Estimates, from a fitted model

# ML-estimated band-gap energy [eV]; ML-estimated melting point [kelvins]; ML-estimated volume per atom V₀ [Å³]; ML-estimated static dielectric constant
Er0.82Lu0.18VO4, 3.69 2007 13.12 11.0
SnSe0.95S0.05, 0.87 1030 26.6 35.1
Al0.15Ga0.85P, 2.30 1671 20.3 10.9
Dy4Ti(TeO)4, 0.15 1766 21.4 26.9
Bi0.95Au0.05SeBr, 1.41 786 29.1 40.3
TlAl0.7Ga0.3O2, 3.37 1299 15.82 16.6
Li2SrGeTe4, 1.16 1083 29.5 13.4
CsCo0.7Rh0.3Mo2O8 (P-1), 1.91 1188 17.43 8.3
Rb1.8Tl0.2Sn2Hg3S8, 2.39 896 27.8 13.7
CdHgSBr, 2.41 787 26.2 15.7
LiAl0.2Fe0.8O2, 2.24 1457 9.28 15.7
Ba2GaTaO6 (I4/m), 4.35 2152 13.21 23.0
YClSO4, 6.61 1198 16.64 6.7
KBaGd2SbTe6, 0.94 1295 34.9 20.7
Sc1.5Sb4.5GeSe5, 0.69 1072 26.5 39.1
P0.3Si0.7, 1.10 1348 18.97 13.7
GaP0.58Sb0.42, 1.48 1165 23.4 13.6
CaBiSeO, 1.03 1302 22.4 39.8
Cu0.31Ag0.69InTe2, 0.92 1003 31.7 11.5
CdSe0.78S0.22, 1.84 1508 27.3 9.5
BiCl0.85F0.15O (P4/nmm), 3.36 962 18.01 48.9
LaOEuS2, 1.59 1838 21.0 19.2
NaInP2Se5.8O0.2, 2.08 873 25.6 11.8
ZnIn2Se1.4Te2.6, 1.50 1167 30.7 11.2